Estimates, from a fitted model

Columns: ML-estimated lattice constant [nm]; ML-estimated enthalpy of formation [eV per atom]; ML-estimated melting temperature [K]; ML-estimated bulk modulus [gigapascals]; ML-estimated highest phonon frequency [meV]
YMn4Cu3P12 (Im-3) is 0.914 -0.47 1300 120 55.7
cubic Zn2.19InCu0.81S4 (#216) is 0.5633 -0.83 1500 69 42.2
Pb4TaTi3O12 (R-3m) is 0.4123 -2.48 1400 90 101
cubic Cs3Tm2Fe4Br13 (#201) is 1.084 -1.58 840 16 30.8
tetragonal Li2BaS0.05O1.95 (#139) is 0.4225 -2.40 1600 70 73.1
rhombohedral NaDyTe2 (#166) is 0.4409 -1.49 1600 31 19.5
Lu10S19 (P42/n) is 0.5621 -1.93 1800 90 46.8
PrNiPO (P4/nmm) is 0.3993 -2.06 1700 110 59.5